# ML estimates for real and hypothetical materials (not simulated directly)

monolayer WSSe (S side down) on Ti2CCl2 | ML-r2SCAN+rVV10 with HSE06 band edges (remark: this method failed a lab check) | n-type barrier height: 0.72 eV
body-centered cubic Ta, dilute Sc dopant | ML-r2SCAN | enthalpy of solution from the pure element: 0.85 eV
Mg$_{2}$Zn$_{8}$FePd$_{6}$Au$_{11}$ (space group R3m) | ML-r2SCAN | incompressibility: 139 GPa
BaIr$_{3}$Zn$_{2}$ (space group P6/mmm), (20$\bar{2}$1) face | ML-r2SCAN | surface formation energy: 1.35 J/m^2
NpTl4Re2IBr18 (space group P1) | ML-HSE06 | predicted energy gap: 1.10 eV
amorphous Zn46Hf31Zr23 oxide | ML-r2SCAN with HSE06's shift (remark: a learned potential made the glass; this method failed a lab check) | predicted band gap energy by the Tauc method: 4.61 eV
CaTm$_{2}$O$_{4}$ (space group Fd$\bar{3}$m) | ML-r2SCAN and HSE06 | low-frequency dielectric constant: 12.4
Ti(0001) deposited on Li$_{2}$O(110) | ML-r2SCAN+rVV10 with HSE06 band edges | n-type barrier height: 2.33 eV
junction between Ba$_{0.5}$Pb$_{0.5}$Ti$_{0.5}$Ge$_{0.5}$O$_{3}$ and LaScO$_{3}$ (substrate: PbHfO$_{3}$(001)) | an ML model of a dielectric-dependent hybrid with spin–orbit coupling (remark: this method failed a lab check) | conduction-band offset (LaScO$_{3}$ minus Ba$_{0.5}$Pb$_{0.5}$Ti$_{0.5}$Ge$_{0.5}$O$_{3}$): 2.13 eV
NaZnP (space group F$\bar{4}$3m) | an ML model of an optimally tuned hybrid | predicted energy gap: 1.82 eV
CaMnOSe (space group Cmc2$_{1}$) | ML-r2SCAN | shear modulus: 27.4 GPa
Hf5Mg8Ge15O48 (space group Pc) | ML-r2SCAN | hole effective mass: 8.8 m₀
BiAl2Se4 (space group P4/nnc) | ML-r2SCAN+rVV10 | r2SCAN-BTE orientationally averaged lattice thermal conductivity at 300 K in the isotopically pure limit: 3.6 W/m-K
CaTiS$_{3}$ (space group R3c) | ML-r2SCAN | low-frequency dielectric constant: 56.8
CoAs contact to GaN(000$\bar{1}$) | ML-r2SCAN | specific interfacial energy: 1.64 J/m^2
Y$_{4}$Pd$_{5}$P$_{5}$ (space group Cmcm) | ML-PBEsol | electron-phonon resistivity at 300 K: 70 μΩ·cm